{"formula": "amorphous Al–Si–La–O (23.4 at.% Al, 11 at.% Si, 3.4 at.% La and 62.2 at.% O)", "xc": "ML-r2SCAN+rVV10", "remark": "a learned potential made the glass", "elastic modulus [GPa]": 108}
{"formula": "P42/mnm SnO2(110) deposited on C2/c GdNbO4(110)", "xc": "ML-r2SCAN+rVV10", "remark": "this method failed a lab check", "ideal work of separation (W_sep) [J m⁻²]": 1.4}
{"formula": "CoGe", "sg": "Im-3m, #229", "case": "(Ge_Co + Co_Ge) defect complex, charge: 0", "xc": "ML-r2SCAN", "formation energy of a pair of neighbouring anti-site defects [eV]": 2.5}
{"formula": "Bi4In2Sr3", "sg": "C2/c, #15", "xc": "ML-r2SCAN+rVV10", "modulus of rigidity (G) [GPa]": 17}
{"formula": "SiSe2", "sg": "I-42d", "case": "Si vacancy, in the growth that favours it most", "xc": "ML-r2SCAN with HSE06 band edges", "remark": "further charges may be stable", "formation energy (EF = Eg/2) [eV]": 1.6}
{"formula": "In", "sg": "I4/mmm, #139", "case": "dilute Hf impurity", "xc": "ML-r2SCAN", "heat of solution with respect to the pure elemental solute [eV]": 0.1}
{"formula": "amorphous Ta–Nb–O (14.9 at.% Ta, 13.7 at.% Nb and 71.4 at.% O)", "xc": "ML-r2SCAN+rVV10", "remark": "a learned potential made the glass", "energy of formation [eV/atom]": -2.9}
{"formula": "Cu4YSr", "sg": "P6/mmm, #191", "xc": "ML-r2SCAN", "formation energy per atom [eV/atom]": -0.1}
{"formula": "KIrSO6", "sg": "Imma", "xc": "ML-r2SCAN", "predicted electronic band gap [eV]": 0.1}
{"formula": "Hg2SiSe4", "sg": "P-42m, #111", "case": "Te interstitial defect (Te_i)", "xc": "an ML model of the study of a defect (r2SCAN+rVV10, against HSE06's band edges)", "remark": "further charges may be stable", "defect formation enthalpy at mid-gap EF under the growth conditions most favourable to the defect [eV]": 1.6}
{"formula": "FeAlO4H2", "sg": "Pmn21, #31", "xc": "ML-r2SCAN+rVV10", "K0 [GPa]": 124}
{"formula": "ScSiTe3", "sg": "P-31m, #162", "case": "Cl substitutional on Te (Cl_Te)", "xc": "ML-r2SCAN+rVV10 with HSE06 band edges", "remark": "further charges may be stable", "transition level ε(0/-) measured from the VBM [eV]": 1.2}
{"formula": "ordered Hg0.25Mg0.75S", "sg": "Pmn21, #31", "case": "(Hg_Mg + Mg_Hg) defect complex, charge: 0", "xc": "ML-r2SCAN+rVV10", "formation energy of a pair of neighbouring anti-site defects [eV]": 0.1}
{"formula": "Bi4HgO7", "sg": "Pmn21, #31", "xc": "ML-r2SCAN", "Tr(κL)/3 of the isotopically pure material at 300 K (BTE, r2SCAN functional) [W/m·K]": 1.0}
{"formula": "interface of Hg0.0625Zn0.5Cd0.4375Se with MgSe, (001) orientation, at the in-plane lattice constant of GaAs", "xc": "ML-HSE06 + spin-orbit coupling", "remark": "this method failed a lab check", "conduction band offset ΔEc (positive if lower in the first layer) [eV]": 1.0}
{"formula": "interface of β-Al1.25In0.25Ga0.5O3 with β-(AlxGa1−x)2O3 (x = 0.125), (001) orientation, at the in-plane lattice constant of β-Ga2O3", "xc": "an ML model of a dielectric-dependent hybrid + spin-orbit coupling", "remark": "this method failed a lab check", "valence band offset ΔEv (positive if lower in the second layer) [eV]": -0.2}